| Crystal | Method | Remark | Valence-band edge of the first layer above that of the second layer [eV] |
|---|---|---|---|
| Si/Si₁₋ₓGeₓ (x = 0.53125) heterojunction, strained to InP (001) | ML-HSE06 + SOC | this method failed a lab check | -0.25 |
| AlSb/Al₀.₃₇₅Ga₀.₆₂₅As₀.₁₈₇₅Sb₀.₈₁₂₅ heterojunction, strained to InP (001) | ML-HSE06 + SOC | this method failed a lab check | -0.14 |
| In₀.₁₈₇₅Ga₀.₈₁₂₅As₀.₀₆₂₅Sb₀.₉₃₇₅/Zn₀.₂₅Cd₀.₇₅S₀.₄₃₇₅Te₀.₅₆₂₅ heterojunction, strained to GaSb (110) | ML-HSE06 + SOC | this method failed a lab check | 1.11 |
| In0.4375Al0.5625As/CdS0.4375Se0.5625 on GaAs(001) | ML-HSE06 + SOC | this method failed a lab check | 0.76 |
| ZnS₁₋ₓTeₓ (x = 0.3125)/InₓGa₁₋ₓP (x = 0.4375) heterojunction, strained to GaP₀.₆₈₇₅Sb₀.₃₁₂₅ (001) | ML-HSE06 + SOC | this method failed a lab check | -0.03 |
| In0.5625Ga0.4375P/Al0.1875Ga0.8125As on GaAs(001) | ML-HSE06 + SOC | this method failed a lab check | -0.34 |
| In₀.₃₁₂₅Ga₀.₆₈₇₅As₀.₅₆₂₅Sb₀.₄₃₇₅/Al₀.₄₃₇₅Ga₀.₅₆₂₅As₀.₇₅Sb₀.₂₅ heterojunction, strained to In₀.₂₅Ga₀.₇₅As (001) | ML-HSE06 + SOC | this method failed a lab check | 0.54 |
| In0.25Ga0.75As0.6875Sb0.3125/In0.3125Al0.6875As0.5Sb0.5 on Al0.9375Ga0.0625As(001) | ML-HSE06 + SOC | this method failed a lab check | 0.10 |
| In0.3125Ga0.6875Sb/In0.1875Ga0.8125Sb on InAs(110) | ML-HSE06 + SOC | this method failed a lab check | 0.04 |
| Si₁₋ₓGeₓ (x = 0.6875)/GaAs heterojunction, strained to In₀.₃₇₅Al₀.₆₂₅As (001) | ML-HSE06 + SOC | this method failed a lab check | 0.33 |
| Mg0.125Zn0.875O/In0.0625Al0.5Ga0.4375N on In0.0625Ga0.9375N(0001) | ML-HSE06 + SOC | this method failed a lab check | 0.23 |
| InAs/In₀.₁₈₇₅Al₀.₈₁₂₅As₀.₆₈₇₅Sb₀.₃₁₂₅ heterojunction, strained to GaSb (001) | ML-HSE06 + SOC | this method failed a lab check | -0.05 |
| Zn0.625Cd0.375Te/Hg0.25Zn0.25Mg0.5Se on ZnS0.25Te0.75(001) | ML-HSE06 + SOC | this method failed a lab check | 1.22 |
| InAs/In₀.₀₆₂₅Ga₀.₉₃₇₅As₀.₂₅Sb₀.₇₅ heterojunction, strained to GaSb (001) | ML-HSE06 + SOC | this method failed a lab check | -0.52 |
| CdS₁₋ₓSeₓ (x = 0.875)/Zn₀.₆₂₅Cd₀.₃₇₅S₀.₅Te₀.₅ heterojunction, strained to GaP (001) | ML-HSE06 + SOC | this method failed a lab check | -0.48 |
| In₀.₈₇₅Ga₀.₁₂₅As₀.₄₃₇₅Sb₀.₅₆₂₅/InAs₁₋ₓPₓ (x = 0.75) heterojunction, strained to GaSb (001) | ML-HSE06 + SOC | this method failed a lab check | 0.67 |